# Output of a DFT surrogate for possibly hypothetical materials (not calculations)

With ML-r2SCAN, we obtain for the (0 1 1) surface plane of C₁₃H₁₂F₃IN₂ [P-1] an ionization potential (IP) of 5.72 eV. Calculations on the (110) surface of K2B2S7 [C2/c] with ML-r2SCAN yield an ionization potential (IP) of 4.91 eV.